{"formula": "Ba3Be2As3F25", "sg": "P-1", "xc": "ML-r2SCAN meta-GGA", "bulk modulus [GPa]": 27}
{"formula": "MoScO₂ (213̄0)", "sg": "P3̄, #147", "xc": "ML-r2SCAN meta-GGA", "work function [eV]": 3.2}
{"formula": "La3Y9Se2Cl16", "sg": "R-3", "xc": "ML-r2SCAN+rVV10", "shear modulus [GPa]": 18}
{"formula": "Mo₂Cr₂Te₅", "sg": "C2/m, #12", "case": "neutral missing Cr atom (v_Cr), Cr-rich conditions", "xc": "ML-r2SCAN+rVV10", "formation energy [eV]": 0.6}
{"formula": "GaTe monolayer on a Pb(100) electrode", "xc": "ML-r2SCAN+rVV10", "unrelaxed work of separation [J/m²]": 0.3}
{"formula": "Ru₃Sr₂₀O₂₇", "sg": "P3₂21, #154", "xc": "ML-r2SCAN meta-GGA", "shear modulus [GPa]": 50}
{"formula": "cubic Ge(111) with a hexagonal Cr₂AlC(0001) overlayer", "xc": "ML-r2SCAN+rVV10 with HSE06 band edges", "remark": "this method failed a lab check", "electron barrier [eV]": 0.6}
{"formula": "selenium in rhodium at 600 K", "xc": "ML-r2SCAN meta-GGA", "free energy of segregation to grain boundaries [eV]": -1.1}
{"formula": "FeAs₂", "sg": "P4/mmm, #123", "case": "one iron and one arsenic atom with their lattice sites swapped, charge: 0", "xc": "ML-r2SCAN meta-GGA", "energy to exchange two nearby atoms [eV]": 3.8}
{"formula": "B₃AlO₆", "sg": "Cmc2₁, #36", "xc": "ML-r2SCANh", "remark": "without LO-TO splitting", "highest zone-center phonon frequency [cm-1]": 1340}
{"formula": "amorphous Zn44Ge38Sb10Al8 oxide", "xc": "ML-r2SCAN meta-GGA", "remark": "a learned potential made the glass", "static dielectric constant": 11}
{"formula": "glassy GeO₂-Ta₂O₅-HfO₂ (14.3 mol% Ta₂O₅ and 13.7 mol% HfO₂, balance GeO₂)", "xc": "ML-r2SCAN+rVV10", "remark": "a learned potential made the glass", "formation energy [eV/atom]": -2.3}